Estimates for ideal, clean interfaces

Pm-3m YAg(111) on Pnma PdSi(101) / ML-predicted r2SCAN+rVV10 / work of separation 2.5 J/m²
fcc Cu (111)/monoclinic MgV2O6 (001) stack / ML-predicted r2SCAN+rVV10 (remark: this method failed a lab check: work of separation) / work of separation 0.8 J/m²